{"formula": "Mg8Se7S", "sg": "F-43m", "case": "magnesium interstitial migration, ion charge: 2, path: the easiest", "xc": "ML-HSE06 on a learned potential's paths", "migration barrier [eV]": 1.0}
{"formula": "LaWSbO6", "sg": "Pca2_1", "case": "antimony interstitial migration, ion charge: 2, path: the easiest", "xc": "ML-r2SCAN on a learned potential's paths", "migration barrier [eV]": 0.7}
{"formula": "Mn13Ga3", "sg": "Pm-3m", "case": "manganese vacancy diffusion, path: the easiest", "xc": "ML-r2SCAN on a learned potential's paths", "migration barrier [eV]": 0.7}
{"formula": "SnVO3", "sg": "P2_1/c", "case": "tin interstitial migration, ion charge: 3, path: the easiest", "xc": "ML-r2SCAN+U on a learned potential's paths", "migration barrier [eV]": 0.6}
{"formula": "Au2O3", "sg": "R-3c", "case": "oxygen interstitial migration, path: the easiest", "xc": "ML-HSE06 on a learned potential's paths", "migration barrier [eV]": 1.0}
{"formula": "MgGa6Sn", "sg": "P4/mmm", "case": "Sn migration by the interstitial mechanism, path: the easiest", "xc": "ML-r2SCAN on a learned potential's paths", "migration barrier [eV]": 0.1}
{"formula": "Li7CoN4", "sg": "P4_2/nmc", "case": "lithium interstitial migration, ion charge: 3, path: the easiest", "xc": "ML-r2SCAN on a learned potential's paths", "migration barrier [eV]": 0.5}
{"formula": "ZnGaSbS", "sg": "R3m", "case": "zinc vacancy diffusion, ion charge: 2, path: the easiest", "xc": "ML-r2SCAN+rVV10 on a learned potential's paths", "migration barrier [eV]": 1.0}
{"formula": "La3SbO7", "sg": "Cmcm", "case": "lanthanum vacancy diffusion, ion charge: 3, path: the easiest", "xc": "ML-r2SCAN on a learned potential's paths", "migration barrier [eV]": 2.1}
{"formula": "Ag2ZnSiSe2S2", "sg": "C2", "case": "silver vacancy diffusion, ion charge: 1, path: the easiest", "xc": "ML-r2SCAN on a learned potential's paths", "migration barrier [eV]": 0.4}
{"formula": "BaGe4O9", "sg": "P-6c2", "case": "barium interstitial migration, ion charge: 2, path: the easiest", "xc": "ML-r2SCAN on a learned potential's paths", "migration barrier [eV]": 2.3}
{"formula": "MgAl2GeP4", "sg": "Pc", "case": "aluminum vacancy diffusion, ion charge: 3, path: the easiest", "xc": "ML-HSE06 on a learned potential's paths", "migration barrier [eV]": 1.5}
{"formula": "Al4GeS4", "sg": "C222", "case": "germanium vacancy diffusion, ion charge: 2, path: the easiest", "xc": "ML-HSE06 on a learned potential's paths", "migration barrier [eV]": 2.0}
{"formula": "Mg5TeSe4", "sg": "P3m1", "case": "magnesium vacancy diffusion, ion charge: 3, path: the easiest", "xc": "ML-r2SCAN+rVV10 on a learned potential's paths", "migration barrier [eV]": 0.8}
{"formula": "CuNb3O8", "sg": "P2_1/m", "case": "copper vacancy diffusion, ion charge: 2, path: the easiest", "xc": "ML-r2SCAN+U on a learned potential's paths", "migration barrier [eV]": 1.1}
{"formula": "Sr4Ni3O10", "sg": "P2_1/c", "case": "nickel interstitial migration, ion charge: 2, path: the easiest", "xc": "ML-HSE06 on a learned potential's paths", "migration barrier [eV]": 1.0}
{"formula": "ZnTa2Te6", "sg": "C2/c", "case": "zinc interstitial migration, ion charge: 2, path: the easiest", "xc": "ML-r2SCAN on a learned potential's paths", "migration barrier [eV]": 0.7}
{"formula": "Ru2Cu3", "sg": "P-3m1", "case": "copper interstitial migration, path: the easiest", "xc": "ML-r2SCAN on a learned potential's paths", "migration barrier [eV]": 0.2}
{"formula": "Mn4Se3O", "sg": "P-43m", "case": "oxygen interstitial migration, path: the easiest", "xc": "ML-HSE06 on a learned potential's paths", "migration barrier [eV]": 0.7}
{"formula": "BiAsO4", "sg": "Pmn21", "case": "As migration by the vacancy mechanism, charge: 3, path: the easiest", "xc": "ML-r2SCAN on a learned potential's paths", "migration barrier [eV]": 1.9}
{"formula": "FeNbO4", "sg": "C2/m", "case": "oxygen vacancy diffusion, ion charge: -2, path: the easiest", "xc": "ML-r2SCAN on a learned potential's paths", "migration barrier [eV]": 0.7}
{"formula": "LaGaO3", "sg": "Pnma", "case": "lanthanum vacancy diffusion, ion charge: 3, path: the easiest", "xc": "ML-HSE06 on a learned potential's paths", "migration barrier [eV]": 3.5}
{"formula": "NiFe4", "sg": "I4/m", "case": "iron vacancy diffusion, path: the easiest", "xc": "ML-r2SCAN on a learned potential's paths", "migration barrier [eV]": 0.7}
{"formula": "SrCd7Ga6O17", "sg": "Cmcm", "case": "cadmium vacancy diffusion, ion charge: 2, path: the easiest", "xc": "ML-r2SCAN on a learned potential's paths", "migration barrier [eV]": 1.2}
{"formula": "Rb2Pu(PO4)2", "sg": "P-3", "case": "phosphorus vacancy diffusion, ion charge: 2, path: the easiest", "xc": "ML-HSE06 on a learned potential's paths", "migration barrier [eV]": 2.1}
{"formula": "AlGeBiS4", "sg": "P2_1", "case": "aluminum vacancy diffusion, ion charge: 3, path: the easiest", "xc": "ML-r2SCAN on a learned potential's paths", "migration barrier [eV]": 1.2}
{"formula": "VZrTiSe4", "sg": "Imma", "case": "vanadium vacancy diffusion, path: the easiest", "xc": "ML-r2SCAN on a learned potential's paths", "migration barrier [eV]": 1.3}
{"formula": "Mn3Ni2F10", "sg": "P-1", "case": "manganese vacancy diffusion, ion charge: 2, path: the easiest", "xc": "ML-HSE06 on a learned potential's paths", "migration barrier [eV]": 1.0}
{"formula": "Rh2Bi", "sg": "Pnma", "case": "rhodium interstitial migration, path: the easiest", "xc": "ML-r2SCAN on a learned potential's paths", "migration barrier [eV]": 0.8}
{"formula": "SrMoO4", "sg": "I4_1/a", "case": "strontium interstitial migration, ion charge: 2, path: the easiest", "xc": "ML-r2SCAN on a learned potential's paths", "migration barrier [eV]": 0.4}
{"formula": "Sr3B6O11F2", "sg": "P21", "case": "F migration by the vacancy mechanism, charge: 2, path: the easiest", "xc": "ML-HSE06 on a learned potential's paths", "migration barrier [eV]": 0.9}
{"formula": "Be6CoGe2C", "sg": "Pm-3m", "case": "beryllium interstitial migration, path: the easiest", "xc": "ML-r2SCAN on a learned potential's paths", "migration barrier [eV]": 0.4}